ML estimates for possibly hypothetical materials.

## tetragonal Ta(CN₂)N (P4₂/m)
ML-r²SCAN+rVV10 shifted to the HSE06 gap results
refractive index n (λ = 589 nm): 2.62

## monoclinic C₈H₈F₂CoN₄S₂ (C2/c)
ML-r²SCAN+rVV10 shifted to the HSE06 gap results
refractive index n (λ = 589 nm): 1.82

## In3HgP7 (P21/m)
ML-r²SCAN shifted to the HSE06 gap results
refractive index n (λ = 589 nm): 4.39

## orthorhombic Ba₂AuTaO₆ (Pbam)
ML-r²SCAN shifted to the HSE06 gap results
refractive index n (λ = 589 nm): 2.24